| crystal | space group | system | functional | remark | result |
|---|---|---|---|---|---|
| Sc4RhAl | C2/c | - | ML-r²SCAN | - | width of hyperbolic range 0.000 eV |
| Cs₂FeF₄ | I4/mmm, no. 139 | - | ML-r²SCAN+U and HSE06 | - | total infrared intensity 1314 km/mol |
| KMgH₃ | Cmcm, no. 63 | - | ML-r²SCAN shifted to the HSE06 gap | - | refractive index at 589 nm 1.76 |
| Sr₄EuCoCu₃O₁₀ | I4/mmm, no. 139 | - | ML-r²SCAN | - | cohesive energy 5.00 eV/atom |
| Ba₂WN₃ | P1̄, no. 2 | - | ML-r²SCAN | - | Debye temperature 268 K |
| SrGa₂As₂ | P2₁/c, no. 14 | - | ML-r²SCAN+rVV10 | - | gap slope with pressure 38 meV/GPa |
| BaZn2O3 | Immm | - | ML-r²SCAN+rVV10 | - | cohesive energy 4.46 eV/atom |
| Be₆CrS₈ | Fm3̄m, no. 225 | - | ML-r²SCAN | - | reflectance (450 nm) 18.3 % |
| La₁₆Bi₁₆O₄₇S | P1, no. 1 | - | ML-r²SCAN shifted to the HSE06 gap | - | refractive index at 589 nm 2.27 |
| Li4MgMn12VO28 | Cm | - | ML-r²SCAN+U | - | vibrational free energy (298 K) 61 meV/atom |
| Ra₄LaPd₃O₁₂ | C2/m, no. 12 | - | ML-r²SCAN | - | bulk over shear modulus 2.77 |
| TiO₂ | P4₂/mnm, no. 136 | point defect Al_Ti, in the growth that favours it most | ML-r²SCAN with HSE06 band edges | further charges may be stable | formation energy with Fermi level at valence band top (charge +2) 0.85 eV |